Estimated by a model fitted to DFT

| Formula | Symmetry | Case | Functional | Remark | Result |
|---|---|---|---|---|---|
| polar orthorhombic HfO2 | - | Nb occupying one Hf site with Lu occupying one Hf site as its nearest neighbour | estimated HSE06 | shallow levels aren't counted | 0/-1 thermodynamic level (from VBM) 4 eV |
| C-type Y2O3 | - | Na_Y-Mn_i pair | estimated HSE06 | shallow levels aren't counted | transition level above valence band (-1/-2) 4.4 eV |
| C | Fd-3m | Be on C's site next to In on C's site | ML-estimated HSE06 | - | Fermi-level-dependent binding energy at mid-gap 3.14 eV |
| wurtzite BeO | - | Li-on-Be substitution in the first coordination shell of W on the Be sublattice | estimated HSE06 | shallow levels aren't counted | transition level for +2/+1 relative to the VBM 2.47 eV |
| cubic Sc2O3 | - | Be on the Sc sublattice adjacent to the Br_O substitutional defect | ML-HSE06 | - | neutral binding energy 5.92 eV |
| zinc-blende GaAs | F-43m | interstitial K atom paired with Te substituting for As at nearest-neighbour distance | ML-predicted HSE06 | shallow levels aren't counted | position of the +2/0 level above the VBM 1.29 eV |
| β-Ga2O3 | - | Na on Ga's site next to Sn on Ga's site | estimated HSE06 | - | neutral complex dissociation energy 3.57 eV |
| zinc-blende GaSb | F-43m | Si atom occupying a Sb site next to W on the Ga site | ML-HSE06 | shallow levels aren't counted | position of the 0/-1 level above the VBM 0.75 eV |
| zinc-blende GaP | F-43m | nearest-neighbor pair of Mg substituting for Ga and F at a P site | ML-estimated HSE06 | - | E_B (neutral) 2.52 eV |
| InGaZnO4 | P2/m | Lu substituting for Ga immediately neighbouring B substituting for Ga, an ordered alloy | ML-HSE06 | shallow levels aren't counted | transition level above valence band (+1/0) 0.43 eV |
| 3C-SiC | - | one Bi atom in place of a host C atom in the first coordination shell of Ga substituting for Si | estimated HSE06 | shallow levels aren't counted | charge transition level (+1/0) below the conduction band minimum 1.38 eV |
| α-quartz SiO2 | - | one C atom in place of a host O atom as a nearest neighbour of the Se_O substitutional defect | surrogate HSE06 | - | binding energy (positive if they attract) (C_O(+2) + Se_O(0) → C_O–Se_O(+2)) 2.16 eV |
| zinc-blende CdTe | - | Br on Te's site next to Hf on Cd's site | surrogate HSE06 | shallow levels aren't counted | transition level below conduction band (+3/+1) 0.51 eV |
| A-type La2O3 | - | nearest-neighbor pair of substitutional niobium on the lanthanum sublattice and substitutional indium on the lanthanum sublattice | ML-estimated HSE06 | - | binding energy (positive if they attract) (In_La(-2) + Nb_La(-1) → In_La–Nb_La(-3)) 0.18 eV |
| bixbyite In2O3 | Ia-3 | Si occupying one O site adjacent to a single N atom replacing O | ML-HSE06 | shallow levels aren't counted | location of ε(+3/+1) above the valence band edge 2.32 eV |
| NiSi2 | - | vacancy-assisted Cu on Si sites (with V_Si), fluorite-type | estimated r2SCAN | - | activation energy for migration 1.76 eV |